Q: What does ML-r²SCAN give for a (20-21)-oriented surface of H-phase Ti2SC?
A: The adsorption energy E_ads of H at the r2SCAN level is -0.83 eV.

Task: estimate the ML model of the study of adsorption in HSE06+D4 (starting from r²SCAN's structures) result for the (0001) surface of Y3MgSn2 in P-31m.
Answer: HSE06-D4 E_ad of O -2.66 eV